triclinic C15H21N2P in P-1; ML-r2SCAN+rVV10; distance to the next valence band 0.035 eV
rhombohedral CdIn4Sb4Se in R3m; ML-r2SCAN+rVV10 and r2SCAN; total infrared intensity 1502 km/mol
tetragonal Sc2Si6W in I-4; ML-r²SCAN; interband ε2 (0.5 eV) 50
monoclinic AuCu2TeY4 in P2/m; ML-r2SCAN+rVV10; elastic constant (C44) 33.1 GPa
cubic Br8Cl8K12MgSr in Fm-3m; ML-r²SCAN; widest phonon gap 13 cm-1
triclinic Mg3Nb4O12Tl in P1; ML-r²SCAN; Young's modulus 193 GPa
orthorhombic Ca2CuN2Rh in Pmmm; ML-r²SCAN; elastic constant (C12) 55 GPa
Y2MgSnC in P4/mmm; ML-r²SCAN; elastic constant (C66) 68.8 GPa